Machine-learning estimates, not calculations

surrogate r2SCAN+rVV10 gives Pb(111) deposited on OsB2(110) (remark: this method has passed no lab check, and failed one on pairs that react) a work of separation (WoS) of 1.49 J m-2.
surrogate r2SCAN+rVV10 gives NiMnSb(110) (F-43m)/Cu6Sn5(100) (C2/c) a work of interfacial separation of 1.9 J m-2.
surrogate r2SCAN+rVV10 predicts that Na(110) (Im-3m)/Ni3C(01-12) (R-3c) has a work of interfacial separation of 1.71 J m-2.
surrogate r2SCAN+rVV10 gives Dy2O2Te(101) (I4/mmm)/PbS(110) (Fm-3m) a work of interfacial separation of 0.62 J m-2.
surrogate r2SCAN+rVV10 gives P63/mmc Os(0001) on Im-3m Li(100) a work of interfacial separation of 2.82 J m-2.
surrogate r2SCAN+rVV10 predicts that Ni2Ge(100) (Pnma)/ZrGe(001) (Pnma) has a work of interfacial separation of 3.09 J m-2.
surrogate r2SCAN+rVV10 gives SiGe(110) (F-43m)/Si3N4(10-10) (P6_3/m) a work of interfacial separation of 2.16 J m-2.
surrogate r2SCAN+rVV10 gives Fm-3m InTe(111) on P-1 HfZrO4(001) [baddeleyite (001)] (remark: this method failed a lab check: work of separation) a work of interfacial separation of 0.64 J m-2.
surrogate r2SCAN+rVV10 predicts that NbGa3(112) (I4/mmm)/Ru5Si3(010) (Pbam) has a work of interfacial separation of 3.62 J m-2.
surrogate r2SCAN+rVV10 predicts that HfRu(111) (Pm-3m)/ScRh3(111) (Pm-3m) has a work of interfacial separation of 4.09 J m-2.
surrogate r2SCAN+rVV10 predicts that TaAs2(10-1) (C2/m)/Fe(100) (Im-3m) has a work of interfacial separation of 2.69 J m-2.
surrogate r2SCAN+rVV10 predicts that NiS(02-21) (R3m)/YN(100) (Fm-3m) (remark: this method failed a lab check: work of separation) has a work of interfacial separation of 1.36 J m-2.
surrogate r2SCAN+rVV10 gives Hf3AlN(001) (Cmcm)/SnO2(101) (P4_2/mnm) (remark: this method failed a lab check: work of separation) a work of interfacial separation of 4.61 J m-2.
surrogate r2SCAN+rVV10 gives K(100) (Im-3m)/Sc2C(0001) (P-3m1) a work of interfacial separation of 0.71 J m-2.
surrogate r2SCAN+rVV10 gives Te(10-10) (P3_121)/CaIn2P2(0001) (P6_3/mmc) a work of interfacial separation of 0.98 J m-2.
surrogate r2SCAN+rVV10 predicts that Im-3m Na(110) on P42/mnm V8N(110) has a work of interfacial separation of 1.29 J m-2.
surrogate r2SCAN+rVV10 gives R-3m PdCoO2(0001) on Fm-3m PbF2(111) (remark: this method failed a lab check: work of separation) a work of interfacial separation of 1.32 J m-2.
surrogate r2SCAN+rVV10 gives Mo3Ge(100) (Pm-3n)/PrH2(111) (Fm-3m) a work of interfacial separation of 2.48 J m-2.
surrogate r2SCAN+rVV10 predicts that CaMgC2O6(10-14) (R-3)/GeSe(100) (Pnma) has a work of interfacial separation of 0.36 J m-2.
surrogate r2SCAN+rVV10 predicts that Nb2Se(100) (C2/m)/PrCd(110) (Pm-3m) has a work of interfacial separation of 1.8 J m-2.
surrogate r2SCAN+rVV10 gives PtSn2(111) (Fm-3m)/CoAsS(100) (Pca2_1) (remark: this method failed a lab check: work of separation) a work of interfacial separation of 1.1 J m-2.
surrogate r2SCAN+rVV10 gives Ga(010) deposited on WB(110) (remark: this method has passed no lab check, and failed one on pairs that react) a work of separation (WoS) of 2.37 J m-2.
surrogate r2SCAN+rVV10 gives Mo(100) (Im-3m)/AuZn(111) (Pm-3m) a work of interfacial separation of 3.59 J m-2.
surrogate r2SCAN+rVV10 gives PdCoO2(0001) (R-3m)/LaMg3(100) (Fm-3m) a work of interfacial separation of 4.9 J m-2.